Machine-learning estimates, not calculations

Compound  Method  Remark  Work of separation W_sep [J/m^2]
film of body-centered cubic Ta(110) on rhombohedral MgPdF6(11-20)  ML-predicted r²SCAN+rVV10  this method failed a lab check: work of separation  5.5
film of anti-Ruddlesden-Popper Na4OI2(001) on stannite-type Cu2CdSnTe4(001)  ML-predicted r²SCAN+rVV10  -  0.3
film of cubic SrPd2(100) on anti-ThCr2Si2-type Gd2BiO2(001)  ML-predicted r²SCAN+rVV10  -  2.5
film of monoclinic SrBiO3(011) on hexagonal MoTe2(0001)  ML-predicted r²SCAN+rVV10  -  0.3
film of body-centered cubic K(110) on α-CaF2(110)  ML-predicted r²SCAN+rVV10  this method failed a lab check: work of separation  0.4
film of cubic CeO2(111) on tetragonal MgF2(110)  ML-predicted r²SCAN+rVV10  -  0.7
film of cubic RuAl(110) on pyrite-type PdAs2(100)  ML-predicted r²SCAN+rVV10  -  2.6
film of tetragonal Sn(101) on trigonal CaZn2P2(0001)  ML-predicted r²SCAN+rVV10  this method failed a lab check: work of separation  0.7
film of tetragonal PdHg(101) on tetragonal TiAl3(112)  ML-predicted r²SCAN+rVV10  -  2.8
film of body-centered cubic Li(110) on zinc-blende BN(110)  ML-predicted r²SCAN+rVV10  this method failed a lab check: work of separation  1.4
film of cubic Si(110) on tetragonal CuGaTe2(110)  ML-predicted r²SCAN+rVV10  -  1.2
film of orthorhombic HfSi2(021) on orthorhombic CaSnO3(001)  ML-predicted r²SCAN+rVV10  this method failed a lab check: work of separation  2